* 1L-WSe$_{2}$ supported on TiS$_{2}$: ML-r2SCAN+rVV10 with HSE06 band edges (remark: this method failed a lab check) n-type Schottky barrier height 1.91 eV